Estimates from a network trained on simulations for known or invented materials.

crystal; symmetry; system; method; remark; result
TiSnO₄; #65; -; ML-r2SCAN+U; -; estimated bandgap 2.31 eV
IrSi₃As₃; #8; Hᵢ center; an ML model of the study of a defect (r2SCAN, against HSE06's band edges); further charges may be stable; E_f(defect) at EF = (EV + EC)/2 for the most favorable chemical potentials 1.48 eV